A fitted model's guesses for known or invented materials (not first-principles results):

We ran ML-r²SCAN with HSE06 band edges on a V(Zn) center in ZnSr₃O₄ (Pm, no. 6) (under the most favorable growth conditions for the defect) (remark: further charges may be stable) and found that its midgap formation energy is 1.0 eV. When CaSnO3/PbSnO3 on LaScO3(001) is calculated with an ML model of a dielectric-dependent hybrid with spin–orbit coupling (remark: this method failed a lab check), the conduction band discontinuity ΔE_c (positive if higher in the second layer) is -0.2 eV. We ran ML-r²SCAN on YAl₂InS (101) (P4/mmm, no. 123) and found that its electron work function is 3.8 eV. When the amorphous SiO₂/HfO₂ interface modified by an oxide layer of 50 at.% Bi and 50 at.% Ge on a cation basis is calculated with ML-r²SCAN (remark: a learned potential made the glass; this method failed a lab check; the HfO2 is largely crystalline), the ΔV_T is -0.49 V. When a neutral Ru vacancy in HfRuPtGa (I-4m2) (Ru-rich) is calculated with ML-r²SCAN, the ΔE_f is 1.0 eV. We ran ML-r²SCAN with HSE06's shift on amorphous silicon yttrium oxide (Si₀.₆₆Y₀.₃₄O₁.₈₃) (remark: a learned potential made the glass; this method failed a lab check) and found that its estimated Tauc band gap is 6.5 eV. We ran ML-r²SCAN on PdTe₂ (100) (Fd3̄m, no. 227) and found that its surface energy per unit area is 0.3 J/m². When Cu5GaSbV6O23 (P21) is calculated with ML-r²SCAN+U+rVV10, the estimated band gap is 0.9 eV. When V₂O₅ (101) (C2, no. 5) (from the bulk band edges) is calculated with ML-r²SCAN, the valence band maximum below the vacuum level is 8.5 eV. We ran ML-r²SCAN with hybrid band edges on amorphous Mg0.7Hf0.3O1.3 on Ge (remark: a learned potential made the glass; this method failed a lab check) and found that its ΔE_c (insulator relative to the semiconductor) is 2.6 eV. We ran ML-r²SCAN on KY(BH4)4 (C2221) and found that its clamped-ion dielectric permittivity ε(∞) is 2.3. We ran ML-HSE06 on the (001) surface of Na2SnO2 (C2/m) (from the bulk band edges) and found that its valence band maximum below the vacuum level is 3.8 eV. We ran ML-r²SCAN+rVV10 on HfTe₂ (0001) (P3̄m1) grown on CuPN₂ (100) (I4̄2d) (remark: this method failed a lab check) and found that its ideal work of separation is 0.4 J/m². When K₂GeSi₂O₇ (P2₁/m, no. 11) is calculated with ML-r²SCAN, the m_e* is 0.5 m_e. When Y2W2O9 (P21/c) (at 300 K) is calculated with ML-r²SCAN, the phonon thermal conductivity of the isotopically pure crystal is 3.2 W/mK. When Sr₃CaSc₂PbS₈ (I422, no. 97) is calculated with ML-DD-RSH-CAM with spin-orbit coupling, the estimated band gap is 2.7 eV.